At the ML-r2SCAN level, SrZr in Pbcm shows a plasma frequency of 1.7 eV. At the ML-r2SCAN level, Y4SnGe2 in I-42d shows an unscreened plasma frequency ωp from the r²SCAN functional of 0.6 eV. At the ML-r2SCAN level, CaGa₂Al₅ in P-1 shows a plasma frequency of 5.6 eV. According to ML-r2SCAN, Sr₂Mg₁₂Ti₅ in R-3m has a plasma frequency of 2.1 eV. At the ML-r2SCAN level, ZrNi₁₅Si₄ in P4/mmm shows a plasma frequency of 1.8 eV. At the ML-r2SCAN level, Y₂MnIn₃ in R-3m shows a plasma frequency of 3.3 eV. According to ML-r2SCAN, Ti₃WB₄ in Pm has a plasma frequency of 3.9 eV. According to ML-r2SCAN, Cr₄C₂P in Cmcm has a plasma frequency of 2.0 eV. According to ML-r2SCAN, ScMoN₃ in Cmcm has a plasma frequency of 1.6 eV. At the ML-r2SCAN level, MgGa in P4/mmm shows a plasma frequency of 9.8 eV. At the ML-r2SCAN level, La2PdGa in P21/m shows a plasma frequency of 2.7 eV. According to ML-r2SCAN, Sc₄PdRhGa₂ in R-3m has a plasma frequency of 4.2 eV. According to ML-r2SCAN, Tb₅Co₂Sb in I4/mcm has a plasma frequency of 1.8 eV. According to ML-r2SCAN, Ti₈PtAu₂ in C2/m has a plasma frequency of 2.0 eV. At the ML-r2SCAN level, Sc₂V₃Fe₁₀Pt₄₅ in P-1 shows a plasma frequency of 2.8 eV. At the ML-r2SCAN level, Ti₈C₃Ta₂N₃ in P-3m1 shows a plasma frequency of 2.6 eV. According to ML-r2SCAN, Ti5GeRh11Au3 in I41/amd has a plasma frequency of 2.7 eV. At the ML-r2SCAN level, Sc₆ZnIn₆Fe₄Pd in P-62m shows a plasma frequency of 2.6 eV. At the ML-r2SCAN level, Sc₂ZnIn₅ in Amm2 shows a plasma frequency of 4.6 eV. At the ML-r2SCAN level, ScZrNi₄B₄ in P-31m shows a plasma frequency of 3.9 eV. At the ML-r2SCAN level, Fe₄RhAg in P2₁/m shows a plasma frequency of 5.1 eV. According to ML-r2SCAN, YMgCuAg in F-43m has a plasma frequency of 5.8 eV. At the ML-r2SCAN+rVV10 level, In₄Se in I4/m shows a plasma frequency of 5.9 eV. According to ML-r2SCAN+rVV10, Y2Cu3As4 in P4mm has a plasma frequency of 4.5 eV. At the ML-r2SCAN level, Ti₂MnZnRh₂Pd₂ in P-4m2 shows a plasma frequency of 3.2 eV. According to ML-r2SCAN+rVV10, MgIn₃Bi in P-1 has a plasma frequency of 5.6 eV. According to ML-r2SCAN+rVV10, NbNiPt₂ in I4/mmm has a plasma frequency of 4.6 eV. According to ML-r2SCAN, La₂YSnO in P4/mmm has a plasma frequency of 4.0 eV. According to ML-r2SCAN, La₃Co₂Pt₄ in C2/m has a plasma frequency of 2.2 eV. At the ML-r2SCAN level, ordered Sr₀.₇₅Ca₀.₂₅Si₂ in R32 shows a plasma frequency of 1.2 eV. At the ML-r2SCAN level, La₄Mg₉Sc₂V₁₂O₉ in P2 shows a plasma frequency of 1.6 eV. At the ML-r2SCAN level, Y₅NiAg₂ in P-62m shows a plasma frequency of 2.2 eV.